Throughout this document, values are a machine-learned model's estimates of what the named functional would produce, not calculations or measurements. Some random noise has been added.

For the Pt (111)/CaF2 (111) junction incorporating 9.0 P atoms per square nanometre (remark: not checked against measurements), we find the ML-estimated r²SCAN relaxed separation work to be 0.0 J m⁻².
Modelling Ca (111) on C-ended WC (0001) with 6.3e14 Cl atoms per square centimetre where the two meet (remark: this method has passed no lab check, and failed one on pairs that react) with ML-estimated r²SCAN+rVV10, one finds that the impurity-modified work of separation is about 4.0 J m⁻².
The short answer is that the ML-estimated r²SCAN relaxed separation work for a layer of Mg (0001) on a substrate of B-ended MgB2 (0001) with 12.3 atoms of Cl per square nanometre sandwiched between them (remark: not checked against measurements) is 2.6 J m⁻².
For an overlayer of In (101) on MoN (0001) with C at an areal density of 7.0 nm^-2 at the buried interface (remark: not checked against measurements), we find the ML-estimated r²SCAN work of separation to be about 0.97 J m⁻².
